According to ML-r²SCAN+rVV10, Ru(112̄0)/monolayer ZrS₃ has a unrelaxed work of separation of 5.1 J/m².
According to ML-r²SCAN+rVV10, Co(0001)/monolayer α-In₂Se₃ (tetrahedral In down) has a unrelaxed work of separation of 2.0 J/m².
According to ML-r²SCAN+rVV10, HfSiS/monolayer MoS₂ has a unrelaxed work of separation of 0.3 J/m².
According to ML-r²SCAN+rVV10, Pt(100)/monolayer InSe has a unrelaxed work of separation of 1.4 J/m².
According to ML-r²SCAN+rVV10, ZrC(100)/monolayer WSi₂N₄ has a unrelaxed work of separation of 0.4 J/m².
At the ML-r²SCAN+rVV10 level, monolayer HfSe2 on Pd(100) shows a unrelaxed work of separation of 1.4 J/m².
According to ML-r²SCAN+rVV10, Os(0001)/monolayer SnSe₂ has a unrelaxed work of separation of 5.0 J/m².
According to ML-r²SCAN+rVV10, monolayer PdSe2 on Al(100) has a unrelaxed work of separation of 3.7 J/m².
According to ML-r²SCAN+rVV10, TiC(100)/monolayer MoSi₂N₄ has a unrelaxed work of separation of 0.4 J/m².
At the ML-r²SCAN+rVV10 level, RhTe₂/monolayer BiOI shows a unrelaxed work of separation of 0.2 J/m².
According to ML-r²SCAN+rVV10, CoSi₂(110)/monolayer PdS₂ has a unrelaxed work of separation of 1.7 J/m².
According to ML-r²SCAN+rVV10, RhTe₂/monolayer Bi₂Se₃ has a unrelaxed work of separation of 0.3 J/m².
At the ML-r²SCAN+rVV10 level, Fe(110)/monolayer InSe shows a unrelaxed work of separation of 2.3 J/m².
At the ML-r²SCAN+rVV10 level, TiC(100)/monolayer WSi₂N₄ shows a unrelaxed work of separation of 0.4 J/m².
According to ML-r²SCAN+rVV10, Sn(100)/monolayer HfS₂ has a unrelaxed work of separation of 0.4 J/m².
At the ML-r²SCAN+rVV10 level, 1T-TaSe₂/monolayer ZrNCl shows a unrelaxed work of separation of 0.2 J/m².
According to ML-r²SCAN+rVV10, monolayer ZrSe2 on Ni(111) has a unrelaxed work of separation of 1.3 J/m².
According to ML-r²SCAN+rVV10, monolayer PtTe2 on Ti2CCl2 has a unrelaxed work of separation of 0.2 J/m².
At the ML-r²SCAN+rVV10 level, VSe₂/monolayer Sb₂Te₃ shows a unrelaxed work of separation of 0.3 J/m².
According to ML-r²SCAN+rVV10, monolayer WSSe (Se side down) on Au(111) has a unrelaxed work of separation of 0.6 J/m².
At the ML-r²SCAN+rVV10 level, monolayer BiOBr on Pt(100) shows a unrelaxed work of separation of 0.7 J/m².
At the ML-r²SCAN+rVV10 level, Sb(011̄2)/monolayer ZrSe₂ shows a unrelaxed work of separation of 0.4 J/m².
According to ML-r²SCAN+rVV10, In(101)/monolayer SnO has a unrelaxed work of separation of 0.4 J/m².
At the ML-r²SCAN+rVV10 level, VTe₂/monolayer GaSe shows a unrelaxed work of separation of 0.3 J/m².
According to ML-r²SCAN+rVV10, AuAl₂(111)/monolayer PtS₂ has a unrelaxed work of separation of 1.1 J/m².
At the ML-r²SCAN+rVV10 level, W(110)/monolayer α-In₂Se₃ (octahedral In down) shows a unrelaxed work of separation of 5.2 J/m².
At the ML-r²SCAN+rVV10 level, Ta(110)/monolayer PbI₂ shows a unrelaxed work of separation of 2.3 J/m².
At the ML-r²SCAN+rVV10 level, ZrC(100)/monolayer MoSSe (S side down) shows a unrelaxed work of separation of 0.6 J/m².
At the ML-r²SCAN+rVV10 level, Re(0001)/monolayer WSi₂N₄ shows a unrelaxed work of separation of 0.5 J/m².
According to ML-r²SCAN+rVV10, Ag(110)/monolayer ZrSe₃ has a unrelaxed work of separation of 1.2 J/m².
According to ML-r²SCAN+rVV10, TiS₂/monolayer BiOCl has a unrelaxed work of separation of 0.2 J/m².
At the ML-r²SCAN+rVV10 level, Sb(0001)/monolayer α-In₂Se₃ (tetrahedral In down) shows a unrelaxed work of separation of 0.2 J/m².